Surrogate-model predictions

When a S–K defect pair (SO–KHf) in monoclinic ordered Hf0.5Zr0.5O2 (Pc) (ordered alloy phase) is calculated with estimated HSE06, the binding energy of the complex for E_F = E_v + E_g/2 (positive if bound) is 0.66 eV.
When a Se–Sb defect pair (SeO–SbSi) in α-quartz silicon dioxide (P3_221) is calculated with ML-predicted HSE06, the binding energy of the complex for p-type limit, E_F = E_v (positive if bound) is -0.79 eV.
We ran surrogate HSE06 on a N–B defect pair (N_i–B_Ti) in tetragonal strontium titanium oxide (I4/mcm) and found that its binding energy of the complex for neutral defects (positive if bound) is 2.27 eV.
We ran ML-predicted HSE06 on a vacancy–Ta defect pair (VZr–TaZr) in tetragonal zirconium orthosilicate (I4_1/amd) (remark: shallow levels aren't counted) and found that its ε(1+/1-) − E_v is 1.32 eV.
When Fe migration by the interstitial mechanism in HfO2 (Pca21) (polar orthorhombic, charge 0) is calculated with ML-predicted r²SCAN, the migration barrier is 1.49 eV.
When Mn on Zr's site next to Ti on Zr's site in monoclinic ZrO2 (P21/c) is calculated with surrogate HSE06 (remark: shallow levels aren't counted), the E_c − ε(1+/0) is 4.11 eV.
We ran estimated r²SCAN on Ni migration by the interstitial mechanism in SiC (P63mc) (4H, charge +2) and found that its migration barrier is 2.18 eV.
When a Ga–F defect pair (Ga_i–F_i) in α-gallium(III) nitride is calculated with surrogate HSE06, the binding energy of the complex for F_i′ + Ga_i^••• -> (F_i-Ga_i)^•• (positive if bound) is 2.25 eV.
We ran estimated HSE06 on Be on Ga's site next to Te on As's site in zinc-blende GaAs (F-43m) and found that its binding energy of the complex for E_F = E_v + E_g/2 (positive if bound) is 0.48 eV.
When a Si–Li defect pair (SiAl–LiAl) in alpha-aluminium oxide is calculated with estimated HSE06 (remark: shallow levels aren't counted), the ε(0/1-) − E_v is 1.12 eV.
We ran ML-estimated r²SCAN on C migration by the interstitial mechanism in Si3N4 (P63/m) (β-phase, charge 0) and found that its migration barrier is 1.14 eV.
When a Sn–Sb defect pair (SnGa–SbIn) in monoclinic indium gallium zinc oxide (P2/m) (ordered alloy phase) is calculated with ML-HSE06, the binding energy of the complex for neutral defects (positive if bound) is -0.62 eV.